Estimated by a model fitted to DFT

{"compound": "wurtzite GaN", "system": "nearest-neighbor pair of a lithium interstitial and interstitial hydrogen", "method": "ML-HSE06", "remark": "shallow levels aren't counted", "charge transition level (+2/0) below the conduction band minimum [eV]": 0.99}
{"compound": "polar orthorhombic HfO2", "system": "La_Hf-W_Hf pair", "method": "ML-estimated HSE06", "remark": "shallow levels aren't counted", "distance of the 0/-1 level below the conduction band [eV]": 2.39}